To the reader: each result here is what a machine-learned model estimates the named functional would give, not a calculation or measurement. Some random noise has been added.

For reference, the ML-predicted HSE06 total neutral-cluster binding energy for a single PGe3V defect in Si (elemental silicon) is about 3.3 eV.
For La on Si's site next to interstitial Hf in HfSiO4 (I41/amd), the binding energy (positive if they attract) (between neutral defects) at the ML-predicted HSE06 level of theory is about 8.2 eV.
Q: What is the ML-predicted r2SCAN segregation energy (dopant energy at the best interface site minus that inside the semiconductor) for a single titanium interstitial located at the Si(110)/Nb$_3$Sn boundary (remark: an idealized interface)? A: -2.0 eV.
The interfacial segregation energy that ML-predicted r2SCAN assigns to one selenium atom in place of a host Si atom at the interface of TaB (relaxed from COD 2310099) on SiGe(110) (remark: an idealized interface) is about -2.87 eV.
System: TiN(001) on La-terminated X1 oxyorthosilicate-type La$_2$SiO$_5$(010) with 8.1 nitrogen atoms per square nanometre trapped beneath the film (remark: not checked against measurements); functional: ML-predicted r2SCAN; relaxed work of separation: about 0.67 J/m^2.
